Estimates from a network trained on simulations for real and hypothetical materials (not first-principles results).

[ML-r2SCAN+rVV10 with HSE06 band edges] film of Ta2O5(100) [C2/c] on Ge(110) [Fd-3m]: valence-band edge of Ta2O5 above that of Ge = -4.15 eV
[ML-DFT-r2SCAN] Nb2Mo3Si (10-12) surface (P63/mmc): E_vac − E_F = 3.90 eV